Values estimated by a neural network for materials that may not exist (not calculations):

We ran ML-r2SCAN+rVV10 on non-crystalline 21.1La2O3–38.1ZrO2–15Ta2O5–25.9ZnO (mol%) (remark: a learned potential made the glass) and found that its average bond length is 2.217 angstrom.
We ran ML-r2SCAN+rVV10 on non-crystalline Si10Ge8Se74Te8 (remark: a learned potential made the glass) and found that its average bond length is 2.374 angstrom.
We ran ML-r2SCAN+rVV10 on amorphous Si59Cu26La15 oxide (remark: a learned potential made the glass) and found that its average bond length is 1.932 angstrom.
We ran ML-r2SCAN+rVV10 on amorphous Pb57Ti31Ba12 oxide (remark: a learned potential made the glass) and found that its average bond length is 2.305 angstrom.
We ran ML-r2SCAN+rVV10 on amorphous Sb17Ge25P14Te44 (remark: a learned potential made the glass) and found that its average bond length is 2.691 angstrom.
When non-crystalline Al0.6Si0.4O1.528N0.115 is calculated with ML-r2SCAN+rVV10 (remark: a learned potential made the glass), the average bond length is 1.745 angstrom.
When amorphous Zn74W18Ge8 oxide is calculated with ML-r2SCAN+rVV10 (remark: a learned potential made the glass), the average bond length is 1.941 angstrom.
When non-crystalline As15Ge3Sb5Te77 is calculated with ML-r2SCAN+rVV10 (remark: a learned potential made the glass), the average bond length is 2.771 angstrom.